All results below come from a machine-learned surrogate that estimates what the named method would give; none is a calculation or measurement. Some random noise has been added.

ML-predicted HSE06 puts the pairwise binding energy for a pair of adjacent defects in zinc-blende GaAs comprising an extra W atom between lattice sites and Cl at a site normally held by As (remark: all defects neutral) at 0.36 eV.
If you need the relaxed separation work for an interface holding 2/3 ML of O between W(110) and N-ended tungsten carbide-type TaN(10-12) (remark: this method has passed no lab check, and failed one on pairs that react), ML-predicted r2SCAN+rVV10 gives about 1.57 J/m2.
Our ML-predicted HSE06 estimate of the neutral complex binding energy for the nearest-neighbour pair of the V_Mo defect and F occupying one Se site in monolayer MoSe2 is 2.4 eV.
Note that the ML-predicted HSE06 complex binding energy (sum of the two neutral formation energies minus that of the neutral pair) for the nearest-neighbour configuration of Hf substituting for Si and one Mn atom in an interstitial position in SiC (P63mc) is 0.6 eV.
Method: ML-predicted HSE06; property: binding energy (separated minus paired, all defects neutral); structure: interstitial Fe next to substitutional F in Si; value: about 2.31 eV.
For a single Fe interstitial at the junction of NbB and Si(001) (remark: an idealized interface), the dopant segregation energy (best interface site relative to the semiconductor interior, negative if the interface is preferred) at the ML-predicted r2SCAN level of theory is -2.27 eV.
This section concerns the Ni interstitial at the interface of Si(001) with an overlayer of ScGe (remark: an idealized interface), whose interfacial segregation energy in ML-predicted r2SCAN is -1.57 eV.
Within the ML-predicted r2SCAN approximation, the work of separation (relaxed separated slabs minus the joined interface, per unit area, with the impurity on its preferred side) for the Cu(111)/tugarinovite-type MoO2(-101) interface with Al at 1/4 monolayer coverage (remark: not checked against measurements) takes the value 1.3 J/m2.
ML-predicted r2SCAN puts the relaxed adhesion energy (work per area to split the interface, minimized over which surface keeps the impurity) for an interface holding H at 1.07 monolayer coverage between Sc(0001) and ζ-Fe2N-type W2C(111) (remark: not checked against measurements) at 3.1 J/m2.
With the ML-predicted HSE06 functional, the neutral-state binding energy for a substitutional Na atom and an interstitial Pt atom side by side in silicon works out to 3.1 eV.
For Ag(001) bonded to Si-ended A15-type V3Si(111) with O impurities at 1.2e15 cm⁻² in between (remark: not checked against measurements), the relaxed interfacial work of separation expected from ML-predicted r2SCAN is about 0.6 J/m2.
The entry for a single Sr atom replacing Ge adjacent to interstitial Ni in SiGe records the ML-predicted HSE06 pair binding energy (neutral charge states, negative if unbound) as 2.47 eV.
According to ML-predicted r2SCAN, the interface segregation energy (referenced to the dopant inside the semiconductor, negative if the best interface site attracts it) for substitutional Bi on the Si site at the junction of YGe and Si(110) (remark: an idealized interface) equals about -1.3 eV.
The entry for Be(0001)/Ti-ended aluminium diboride-type TiB2(0001) with 4.7 atoms of B per square nanometre between film and substrate (remark: this method has passed no lab check, and failed one on pairs that react) records the ML-predicted r2SCAN+rVV10 relaxed work of separation (impurity left on the energetically preferred surface) as 4.41 J/m².
For the dopant segregation energy for an interface between ZrGe and Ge(001) containing the Cu_i defect (remark: an idealized interface), the ML-predicted r2SCAN value is -1.7 eV.
